# A fitted model's guesses (not simulated directly)

Ba2CuMoO6 (Fm-3m); ML-HSE06 hybrid DFT; estimated band gap: 2.89 eV
Ta6Ga2Ge9As (C2), (10-1) surface; ML-DFT-LDA; work function: 4.55 eV
rhombohedral CaCS2 (#166), absolute temperature 300 K; ML-r2SCAN meta-GGA; isotopically pure lattice thermal conductivity: 4.5 W/(m K)
SrSe3 (P-421m), Se vacancy; ML-DD-RSH-CAM (remark: further charges may be stable); transition level above valence band (+1/0): 0.39 eV
amorphous Al19As7P15Te59 (at.%); ML-r2SCAN with HSE06's shift (remark: a learned potential made the glass; this method failed a lab check); estimated Tauc gap: 0.85 eV
rhombohedral Ti2VTc2 (11-20) (#166); ML-r2SCAN meta-GGA; adsorption energy of H by r2SCAN: -1.18 eV
trigonal RbCaBe2(BO3)2F (#163); ML-r2SCAN meta-GGA (remark: without LO-TO splitting); top optical phonon: 1310 cm-1
NaCl-type potassium iodide (110)/rhombohedral LaCuO2(01-12) heterostructure; ML-r2SCAN+rVV10 with HSE06 band edges; valence offset (film less substrate): -0.66 eV
orthorhombic CuP2O6 (#60); ML-r2SCAN+U+rVV10; bulk modulus: 60 GPa
triclinic La4Mn15InIr (1 1 1) (#1); ML-r2SCAN meta-GGA; surface energy: 1.26 J/m2
rhombohedral Bi8Rh7Au4S8 (#166); ML-r2SCAN+rVV10; estimated band gap: 0.00 eV
TaSn2/silicon(110) Schottky contact; ML-r2SCAN meta-GGA; interface energy: 0.89 J/m²
orthorhombic Yb3Zn11 (#71); ML-r2SCAN meta-GGA; plasma frequency: 3.83 eV
gallium nitride–a-Dy0.6Y0.4O1.5 interface; ML-r2SCAN with hybrid band edges (remark: a learned potential made the glass; this method failed a lab check; 4f levels left out); electron barrier: 1.28 eV
rhombohedral Li5Tl2 (#166), neutral Li vacancy (VLi), Li-rich regime; ML-r2SCAN meta-GGA; defect formation energy: 0.66 eV
scheelite-type LiBiMo2O8 (1 0 0) (#82); ML-RPBE; adsorption energy of O by RPBE: 3.23 eV
monoclinic ordered Ga0.5Al1.5Se3 (0 0 1) (#4); ML-r2SCAN+rVV10; ionization energy: 6.09 eV
amorphous Ge24As17Se38S21 (at.%); ML-r2SCAN+rVV10 (remark: a learned potential made the glass); density: 3.86 g/cm³
Cd(0001) on B-ended HfB2(0001) (aluminium diboride structure); ML-r2SCAN+rVV10 (remark: this method failed a lab check); work of separation: 2.19 J/m²
BaCaCrF7 (P21/c); ML-r2SCAN+U and HSE06; static permittivity: 8.2
cubic zinc telluride (111)B/rhombohedral Sb2Te2Se(0001) heterostructure; ML-r2SCAN+rVV10 with HSE06 band edges; valence offset (film less substrate): 0.33 eV
orthorhombic CaPo (#18); ML-r2SCAN+rVV10; mean lattice thermal conductivity with one isotope of each element at 300 K by the Boltzmann equation in r2SCAN: 2.44 W/(m K)
single-layer WSSe (S side down) supported on yttrium(0001); ML-r2SCAN+rVV10; unrelaxed work of separation: 2.24 J/m²
cubic thorium mononitride (111)/hexagonal copper aluminum oxide (10-10); ML-r2SCAN+rVV10 with HSE06 band edges (remark: this method failed a lab check); electron barrier: 1.25 eV
monoclinic LiMg2Hg3Be3ScSe10 (#6); ML-r2SCAN meta-GGA; bulk modulus: 56 GPa
GaAs0.625P0.375/Si0.75Ge0.25 on GaAs(001); ML-HSE06 with spin–orbit coupling (remark: this method failed a lab check); hole barrier from the first layer into the second: -0.14 eV
triclinic Ba3As2O6 (#2); ML-r2SCAN meta-GGA; mean lattice thermal conductivity with one isotope of each element at 300 K by the Boltzmann equation in r2SCAN: 0.81 W/(m K)
tetragonal ZnPd4Al2 (1 1 0) (#139); an ML model of the study of adsorption in HSE06+D4 (starting from r2SCAN's structures); adsorption energy of COOH by HSE06+D4: -1.20 eV
tetragonal Cu4MnO5 (#84); ML-r2SCAN, quasi-harmonic to first order; mean linear thermal expansion at 300 K by r2SCAN: 6.3 10⁻⁶/K
orthorhombic Cs2YTlSb2Te6 (#36); ML-r2SCAN meta-GGA; bulk modulus: 21.3 GPa
orthorhombic MnPdO4 (#43); ML-r2SCAN+U; energy of formation: -1.12 eV/atom
tetragonal FrNaS (#129); ML-r2SCAN+rVV10; estimated band gap: 2.65 eV